Surrogate-model predictions

According to ML-r2SCAN+rVV10, fcc Pb(111) on cubic TiW(100) [bcc (100)] has a work of separation of 2.49 J/m^2.
According to ML-r2SCAN+rVV10, tetragonal TiAl(101) on cubic K2SiF6(111) (remark: this method failed a lab check: work of separation) has a work of separation of 0.3 J/m^2.
At the ML-r2SCAN+rVV10 level, orthorhombic Nb2C(100) on orthorhombic ZnSiN2(100) (remark: this method failed a lab check: work of separation) shows a work of separation of 3.41 J/m^2.
According to ML-r2SCAN+rVV10, hexagonal Be(10-10) on cubic La(111) has a work of separation of 2.99 J/m^2.
According to ML-r2SCAN+rVV10, La(111) bonded to ZnWO4(010) (wolframite structure) (remark: this method failed a lab check: a work of adhesion's change between two substrates) has a work of separation of 1.84 J/m^2.
According to ML-r2SCAN+rVV10, cubic MgAu(111) on hexagonal Co(0001) has a work of separation of 2.72 J/m^2.
According to ML-r2SCAN+rVV10, hexagonal Sc2O2S(0001) on rhombohedral NaRhO2(0001) has a work of separation of 0.7 J/m^2.
According to ML-r2SCAN+rVV10, P63/mmc Ti2GaN(0001) on Pm-3m RuAl(100) has a work of separation of 6.12 J/m^2.
According to ML-r2SCAN+rVV10, cubic PbS(100) on cubic NaF(100) has a work of separation of 0.29 J/m^2.
At the ML-r2SCAN+rVV10 level, cubic ScPt3(100) on monoclinic LaTaO4(001) (remark: this method failed a lab check: work of separation) shows a work of separation of 1.41 J/m^2.
According to ML-r2SCAN+rVV10, tetragonal FePd(001) on tetragonal SrMoO4(001) (remark: this method failed a lab check: work of separation) has a work of separation of 1.45 J/m^2.
At the ML-r2SCAN+rVV10 level, tetragonal MoO2(001) on tetragonal AcOBr(001) (remark: this method failed a lab check: work of separation) shows a work of separation of 0.35 J/m^2.
At the ML-r2SCAN+rVV10 level, L12 HfIr3(110) on face-centered cubic Ag(100) shows a work of separation of 3.34 J/m^2.
At the ML-r2SCAN+rVV10 level, perovskite Ti3AlN(111) on cubic TiRu(111) shows a work of separation of 4.83 J/m^2.
At the ML-r2SCAN+rVV10 level, Pm-3m YPd3(110) on I-42m V3S(110) shows a work of separation of 3.07 J/m^2.
According to ML-r2SCAN+rVV10, R-3c InF3(0001) on P3121 AlAsO4(0001) has a work of separation of 1.29 J/m^2.